Neural-network predictions for possibly hypothetical materials (not calculations):

ML-r²SCAN+rVV10, without spin-orbit coupling, averaged at 300 K, over all directions run on NaDyO2 in Fd-3m, #227 finished: mean hole mass = 2.8 mₑ